To the reader: each result here is what a machine-learned model estimates the named functional would give, not a calculation or measurement. Some random noise has been added.

Within the ML-predicted r2SCAN+rVV10 approximation, the work of adhesion (energy per area to part the interface into relaxed surfaces, leaving the impurity where the energy is lower) for Cu(001) deposited over 7.8 atoms of magnesium per square nanometre on C-ended tungsten carbide-structured WC(0001) (remark: this method has passed no lab check, and failed one on pairs that react) takes the value 2.22 J m⁻².
ML-predicted r2SCAN+rVV10 predicts the relaxed separation work (lower of the values for leaving the impurity on the film or on the substrate) for Ru(0001)/tugarinovite-structured MoO2(-101) with carbon at an areal density of 9.9 nm^-2 between film and substrate (remark: this method has passed no lab check, and failed one on pairs that react) to be 2.4 J m⁻².
Question: For Cu(001) bonded to B-ended aluminium diboride-structured TaB2(0001) with 5.3 atoms of fluorine per square nanometre in between (remark: this method has passed no lab check, and failed one on pairs that react), what is the impurity-modified work of separation in ML-predicted r2SCAN+rVV10? Answer: 1.6 J m⁻².
The ML-predicted r²SCAN functional places the relaxed work of separation (impurity left on the energetically preferred surface) for the interface between Rh(111) and TiO2(110) (rutile type) containing an amount of sulfur equivalent to 1/4 ML (remark: not checked against measurements) at 0.03 J m⁻².
Question: For the interface between Fe(110) and Co-ended FeSi-structured CoSi(111) containing 0.89 ML of chlorine (remark: this method has passed no lab check, and failed one on pairs that react), what is the relaxed separation work in ML-predicted r2SCAN+rVV10? Answer: 0.6 J m⁻².
We report the ML-predicted r²SCAN work of separation (relaxed, with the impurity staying on whichever surface gives the lower energy) for an overlayer of Mo(110) on Fe2P-structured Pd2Si(10-11) with hydrogen impurities at 1.2e15 cm⁻² at the buried interface (remark: not checked against measurements) as about 1.3 J m⁻².
Q: What is the ML-predicted r2SCAN+rVV10 interfacial work of separation (both surfaces relaxed, impurity retained by the one that binds it more strongly) for Co-ended FeSi-structured CoSi(111) covered first with 3.0e14 chlorine atoms per square centimetre and then with W(110) (remark: this method has passed no lab check, and failed one on pairs that react)? A: 2.1 J m⁻².
If you need the relaxed work of separation (cost per unit area of detaching the film, with the impurity on the more favourable face) for an interface holding 1.0e15 atoms/cm² of sulfur between CuAu(101) and HfO2(101) (tetragonal zirconia type) (remark: not checked against measurements), ML-predicted r²SCAN gives 0.0 J m⁻².
The ML-predicted r²SCAN prediction for the relaxed interfacial work of separation of Sb(0001) on B-ended aluminium diboride-structured ZrB2(0001) with 1.71 ML of sulfur between them (remark: not checked against measurements) is 0.16 J m⁻².
Question: For the Ga(010)/rutile-structured MgF2(100) interface after the addition of 1.4e15 hydrogen atoms per square centimetre (remark: this method failed a lab check: a work of adhesion's change between two substrates), what is the relaxed adhesion energy (work per area to split the interface, minimized over which surface keeps the impurity) in ML-predicted r2SCAN+rVV10? Answer: 0.24 J m⁻².
Question: For Cr(110)/rock salt-structured MgO(001) with boron at 12.6 atoms per nm² between film and substrate (remark: this method failed a lab check: a work of adhesion's change between two substrates), what is the relaxed adhesion energy (work per area to split the interface, minimized over which surface keeps the impurity) in ML-predicted r2SCAN+rVV10? Answer: 0.66 J m⁻².
The entry for the CuAu(101)/rutile-structured ZnF2(110) stack with an amount of boron equivalent to 1/2 ML between the layers (remark: this method failed a lab check: a work of adhesion's change between two substrates) records the ML-predicted r2SCAN+rVV10 work of separation as 0.7 J m⁻².
Next is the Cu(001)/MnP-structured NiSi(011) boundary decorated with an amount of zirconium equivalent to 0.80 ML (remark: this method has passed no lab check, and failed one on pairs that react), where ML-predicted r2SCAN+rVV10 puts the relaxed film-substrate work of separation at about 3.5 J m⁻².
The value we adopt for the ML-predicted r²SCAN relaxed work of adhesion of the Na(110)/bixbyite-structured Sc2O3(110) boundary decorated with 12.5 atoms of sulfur per square nanometre (remark: not checked against measurements) is about 0.3 J m⁻².
The relaxed film-substrate work of separation for the Ir(111)/Fe2P-structured Pd2Si(11-21) boundary decorated with 11.3 carbon atoms per square nanometre (remark: not checked against measurements), according to ML-predicted r²SCAN, is 1.90 J m⁻².
The relaxed separation energy per unit area for In(101) deposited over an amount of hydrogen equivalent to 1.33 ML on fluorite-structured CeO2(111) (remark: this method failed a lab check: a work of adhesion's change between two substrates), according to ML-predicted r2SCAN+rVV10, is about 0.3 J m⁻².
